Estimates from a network trained on simulations (not first-principles results)

Compound & Symmetry & Theory & Remark & Result \\
\hline
Nb3Rh on AlGaN2(0001) & - & ML-r²SCAN & - & interface energy 0.76 J/m² \\
cubic AsCuDy$_{2}$ & Fm$\bar{3}$m, No. 225 & ML-r²SCAN & - & resistivity at 300 K 48 μΩ cm \\
La$_{x}$Y$_{1-x}$InO$_{3}$ (x = 0.5)/LaYO$_{3}$ heterostructure on LaInO$_{3}$(001) & - & an ML model of a dielectric-dependent hybrid + SOC & this method failed a lab check & hole barrier from the first layer into the second 0.16 eV \\
trigonal Li$_{6}$Mo$_{11}$N$_{22}$Zn$_{5}$(01$\bar{1}$2) & P3m1, No. 156 & ML-RPBE & - & adsorption energy of O by RPBE -0.89 eV \\